compound & space group & theory & reflectivity at 450 nm [%] \\
\hline
C1 Pd1 Ru1 Y2 & P4/mmm, tetragonal & ML-r2SCAN & 41.5 \\
Li4 N2 Rh1 & P4/mmm, tetragonal & ML-r2SCAN & 34.4 \\
Pt2 Te3 & R3̄, rhombohedral & ML-r²SCAN+rVV10 & 53.1 \\
Cu1 Ge8 La4 & Pmm2, orthorhombic & ML-r2SCAN & 47.8 \\
Bi4 Ca2 V1 Zr1 & P2/m, monoclinic & ML-r2SCAN & 39.2 \\
Ag4 Sn3 & R3̄, rhombohedral & ML-r2SCAN & 73.0 \\
MnFe3Ag4 & P4/mmm & ML-r2SCAN & 51.6 \\
La1 Mo2 Ti2 & I4/mmm, tetragonal & ML-r2SCAN & 58.2 \\
Sr2Rh9Al16 & P-3m1 & ML-r2SCAN & 44.9 \\
As2 Pd4 Se1 & R3̄m, rhombohedral & ML-r2SCAN & 47.3 \\
In3 Pd4 Sr2 Zn1 & P4̄m2, tetragonal & ML-r2SCAN & 50.5 \\
La3Cu4 & Cmcm & ML-r2SCAN & 50.6 \\
Ge2 La1 Ru1 & R3, rhombohedral & ML-r2SCAN & 45.6 \\
Al3 Cu1 Ge2 Sc3 & P6̄2m, hexagonal & ML-r2SCAN & 51.4 \\
C15 Cr5 Nd12 & P6̄2m, hexagonal & ML-r2SCAN & 40.1 \\
Sr2Pd2Sn & C2/m & ML-r²SCAN+rVV10 & 44.0 \\
In2 Mg3 Zr4 & C2/m, monoclinic & ML-r2SCAN & 54.0 \\
Pt1 Rh1 Zn4 & C2/m, monoclinic & ML-r2SCAN & 46.8 \\
Co2 Ni1 Pt1 V4 & R3̄m, rhombohedral & ML-r2SCAN & 60.2 \\
Au2 Pd8 Te1 & C2/m, monoclinic & ML-r2SCAN & 55.9 \\
In1 La1 V2 Y1 & P4/mmm, tetragonal & ML-r2SCAN & 52.3 \\
Ag1 Ga4 Ir1 Sc2 & Amm2, orthorhombic & ML-r2SCAN & 48.0 \\
Mg4Sc14Ta2Ga7FePd4 & Pm & ML-r2SCAN & 50.6 \\
Hf5 Mg1 P6 & C2/m, monoclinic & ML-r2SCAN & 37.5 \\
Ge2 Te3 & P3̄1m, trigonal & ML-r²SCAN+rVV10 & 45.9 \\
Al1 Au1 Ba2 & R3m, rhombohedral & ML-r²SCAN+rVV10 & 49.3 \\
Au2 Sn5 & C2/c, monoclinic & ML-r2SCAN & 75.8 \\
Cr3FeNi5W & P4/n & ML-r2SCAN & 59.6 \\
LiMgZr2Pd2 & P4mm & ML-r2SCAN & 50.1 \\
Au5 Ca2 Pt4 & Fmmm, orthorhombic & ML-r2SCAN & 54.1 \\
Ge1 Mn1 Ni1 Ru1 & F4̄3m, cubic & ML-r2SCAN & 45.5 \\
NbNiCuAl & F-43m & ML-r2SCAN & 49.0 \\